ML estimates.

ScVO4(100) on top of InSe(0001) (P63/mmc); ML-r²SCAN+rVV10 with HSE06 band edges; VBO (film relative to the substrate) -3.12 eV
PbSn0.5Ti0.5O3/Ba0.5Sr0.5TiO3 heterostructure, strained to SrTiO3 (001); an ML model of a dielectric-dependent hybrid + spin-orbit coupling (remark: this method failed a lab check); VBO (first layer relative to the second layer) 0.59 eV
In0.4375Al0.125Ga0.4375As/AlAs heterostructure, strained to InP (110); ML-HSE06 + spin-orbit coupling (remark: this method failed a lab check); VBO (first layer relative to the second layer) 0.35 eV
Hf2Si/InAlP2(001) Schottky contact; ML-DFT-r2SCAN; interfacial energy γ 0.27 J/m2
La2PBr2 [#164]; ML-r²SCAN+rVV10; incompressibility 29.0 GPa
(001)-oriented AgZnAlSe3 surface [#21]; ML-DFT-r2SCAN; ionization potential (IP) 5.79 eV
YGeTe3 [#148]; ML-r²SCAN+rVV10; estimated energy gap 1.00 eV
Ag3(CO3)Br [#167]; ML-DFT-r2SCAN; formation energy per atom -0.70 eV/atom
MnCr5Al6 [Cmmm], (310) surface; ML-DFT-r2SCAN; work function Φ 4.44 eV
amorphous ZrO2–CoIr interface, with 7 O/nm² at the interface; ML-DFT-r2SCAN (remark: a learned potential made the glass; this method failed a lab check); effective work function of the metal on the dielectric 5.54 eV
glassy arsenic-antimony-boron (26 at.% As, 37 at.% Sb and 37 at.% B); ML-r²SCAN with HSE06's shift (remark: a learned potential made the glass; this method failed a lab check); estimated Tauc-plot optical bandgap 0.96 eV
Yb7Au3 [#186]; ML-DFT-r2SCAN; unscreened plasma frequency ω_p from the r²SCAN functional 1.59 eV